interface between Ca(001) and AlF$_{3}$(11$\bar{2}$0) by ML-r²SCAN+rVV10 (remark: this method failed a lab check) -> ideal work of separation 1.09 J m⁻²
orthorhombic Al$_{2}$VO$_{5}$ (No. 63) by ML-r²SCAN+U and HSE06 -> high-frequency dielectric constant 3.97
Fm-3m Tl2PtCl6(110) on Fm-3m KBr(100) by ML-r²SCAN+rVV10 (remark: this method failed a lab check) -> ideal work of separation 0.21 J m⁻²
amorphous Zr69Hf14Y12Ti5 oxide by ML-r²SCAN+rVV10 (remark: a learned potential made the glass) -> energy of formation ΔE$_{f}$ -3.70 eV/atom
BaCeN2 (R-3m) by ML-DFT (r2SCAN) -> enthalpy of formation -1.26 eV/atom
cubic MnCrAg$_{53}$Ge$_{4}$ (No. 216) by ML-DFT (r2SCAN) -> compression modulus 97 GPa
rhombohedral Na$_{3}$Fe$_{5}$Sn$_{3}$Mo$_{3}$O$_{24}$ (No. 146) by ML-r²SCAN+U -> modulus of rigidity 38.2 GPa
Ga–As–Sb glass (5 at.% Ga, 69 at.% As and 26 at.% Sb) by ML-r²SCAN+D3 (remark: a learned potential made the glass) -> predicted bandgap without tail states 1.19 eV
Ti$_{3}$Ga/AlN(000$\bar{1}$) by ML-r²SCAN with HSE06 band edges (remark: this method failed a lab check) -> Schottky barrier Φ$_{n}$ 0.55 eV
Rb2CePuS4 (P2/m) by ML-r²SCAN+rVV10 -> average electron effective mass 11.8 m_e
β-In$_{0.25}$Ga$_{1.75}$O$_{3}$–β-Al$_{0.25}$In$_{0.5}$Ga$_{1.25}$O$_{3}$ heterointerface, coherently strained to (001)-oriented β-Al$_{0.25}$Ga$_{1.75}$O$_{3}$ by an ML model of a dielectric-dependent hybrid with spin–orbit coupling (remark: this method failed a lab check) -> conduction-band edge of the second layer above that of the first layer -0.04 eV
NaSbO$_{3}$–K$_{0.5}$Na$_{0.5}$SbO$_{3}$ heterointerface, coherently strained to (001)-oriented LSAT by an ML model of a dielectric-dependent hybrid with spin–orbit coupling (remark: this method failed a lab check) -> conduction-band edge of the second layer above that of the first layer -0.71 eV